Estimated by a model fitted to DFT

wurtzite ZnO, single P atom replacing Zn adjacent to Cu on the Zn sublattice / ML-predicted HSE06 / binding energy (positive if they attract) (Fermi level at mid-gap): 0.28 eV
silicon, H atom occupying a Si site next to a N_Si substitution / ML-HSE06 (remark: shallow levels aren't counted) / CBM-referenced depth of ε(0/-1): 0.55 eV
wurtzite AlN, O occupying one N site directly beside Ga on the N sublattice / surrogate HSE06 (remark: shallow levels aren't counted) / thermodynamic 0/-1 level above the valence band: 3.93 eV
diamond, complex of fluorine on the carbon site and sulfur substituting for carbon / ML-HSE06 (remark: shallow levels aren't counted) / transition level below conduction band (-1/-2): 0.37 eV
θ-Al2O3 (space group C2/m), Zr on the Al sublattice in the first coordination shell of N substituting for O / ML-predicted HSE06 / defect-pair binding energy for N_O(+1) + Zr_Al(+1) → N_O–Zr_Al(+2): -0.64 eV
InGaZnO4 (space group P2/m), nearest-neighbor pair of interstitial N and Cd in place of one Zn atom, an ordered alloy / surrogate HSE06 (remark: shallow levels aren't counted) / CBM-referenced depth of ε(0/-1): 0.73 eV
zinc-blende GaAs, vacancy of As next to interstitial F / ML-HSE06 / Fermi-level-dependent binding energy at the valence band's top: 1.58 eV
hexagonal GaN, Fe_Ga-Sb_Ga complex / ML-HSE06 / stabilization energy of the pair in Fe_Ga(-1) + Sb_Ga(+2) → Fe_Ga–Sb_Ga(+1): 1 eV
bulk 2H-MoS2, N interstitial beside Si in place of one Mo atom / ML-HSE06 / charge-conserving binding energy for Si_Mo(-1) + N_i(0) → Si_Mo–N_i(-1): 1.72 eV
alpha-Ge, extra Ni atom between lattice sites and N at an interstitial site on neighbouring sites / ML-HSE06 / neutral binding energy: 0.65 eV
β-Ga2O3, defect pair of a Cl substitutional on O and an interstitial vanadium atom / estimated HSE06 (remark: shallow levels aren't counted) / transition level (4+/3+) above E_v: 1.65 eV
4H-SiC, Ge_Si substitutional defect as a nearest neighbour of the Lu_Si substitutional defect / surrogate HSE06 (remark: shallow levels aren't counted) / transition level below conduction band (+1/0): 2.98 eV